ML estimates for known or invented materials

ML-r²SCAN+rVV10 gives BaAgP (No. 12) (T/K = 300) an isotopically pure lattice thermal conductivity of 2.20 W/(m K). ML-r²SCAN+rVV10 predicts that magnesium silicon nitride (No. 122) (temperature: 300) has a mean lattice thermal conductivity with one isotope of each element at 300 K by the Boltzmann equation in r2SCAN of 72 W/(m K). ML-DFT (r2SCAN) predicts that ThSi2N4 (No. 62) has a mean lattice thermal conductivity with one isotope of each element at 300 K by the Boltzmann equation in r2SCAN of 10.9 W/(m K). ML-DFT (r2SCAN) gives Ag2HgSnSeS3 (No. 8) a mean lattice thermal conductivity with one isotope of each element at 300 K by the Boltzmann equation in r2SCAN of 0.38 W/(m K). ML-r²SCAN+rVV10 predicts that Cu2Au2SiSe4 (No. 23) (T/K = 300) has an isotopically pure lattice thermal conductivity of 1.06 W/(m K). ML-DFT (r2SCAN) predicts that GeSi15 (No. 2) has a mean lattice thermal conductivity with one isotope of each element at 300 K by the Boltzmann equation in r2SCAN of 49 W/(m K). ML-DFT (r2SCAN) predicts that TlNdP4O12 (No. 14) (T/K = 300) has an isotopically pure lattice thermal conductivity of 0.85 W/(m K). ML-DFT (r2SCAN) predicts that wurtzite-stannite Li2CdGeS4 (T/K = 300) has an isotopically pure lattice thermal conductivity of 5.2 W/(m K).